Estimated by a model fitted to DFT

zirconium nitride (space group Fm-3m), diffusion of the Sc_N-V_N complex, rock-salt / ML-DFT (r2SCAN) / migration barrier: 3.76 eV
hexagonal La2O3 (space group P-3m1), interstitial K next to interstitial vanadium (V, which isn't a vacancy) / ML-hybrid DFT (HSE06) (remark: shallow levels aren't counted) / (-/2-) level relative to the valence band maximum: 5.29 eV
gallium phosphide (space group F-43m), interstitial oxygen (O_i) diffusion, zinc-blende, 2- charge state / ML-estimated DFT (r2SCAN) / migration barrier: 1.77 eV
beryllium oxide (space group P63mc), interstitial iodine (I_i) diffusion, wurtzite, 1+ charge state / ML-estimated DFT (r2SCAN) / migration barrier: 2.04 eV
wurtzite zinc oxide (space group P63mc), nitrogen–vacancy complex (N_i–V_Zn) / ML-predicted hybrid DFT (HSE06) (remark: shallow levels aren't counted) / (2+/+) level relative to the valence band maximum: 0.55 eV
HZO (space group Pc), oxygen–silver complex (O_i–Ag_Hf), an ordered alloy / estimated hybrid DFT (HSE06) / pairing energy (positive if bound) for Ag_Hf^{3-} + O_i^{2-} → (Ag_Hf-O_i)^{5-}: -0.14 eV
monoclinic zirconium dioxide (space group P21/c), tantalum–nickel complex (Ta_Zr–Ni_Zr) / surrogate hybrid DFT (HSE06) / pairing energy (positive if bound) for Ni_Zr^{-} + Ta_Zr^{+} → (Ni_Zr-Ta_Zr)^{0}: 0.31 eV
HfSiO4 (space group I41/amd), Sr migration by the interstitial mechanism, zircon-type, charge +2 / ML-predicted DFT (r2SCAN) / migration barrier: 0.65 eV
zinc blende gallium antimonide (space group F-43m), zirconium–sulfur complex (Zr_Ga–S_Sb) / surrogate hybrid DFT (HSE06) (remark: shallow levels aren't counted) / (2+/0) level relative to the valence band maximum: 0.36 eV
Cu2O (space group Pn-3m), Be on Cu's site next to S on O's site / ML-estimated hybrid DFT (HSE06) (remark: shallow levels aren't counted) / (+/0) level's depth below the conduction band minimum: 0.54 eV
alpha-quartz silica, selenium–calcium complex (Se_O–Ca_Si) / ML-estimated hybrid DFT (HSE06) (remark: shallow levels aren't counted) / (2+/+) level relative to the valence band maximum: 1.57 eV
MgO (space group Fm-3m), interstitial Be next to interstitial Cu / ML-predicted hybrid DFT (HSE06) / pairing energy (positive if bound) for neutral defects: 0.97 eV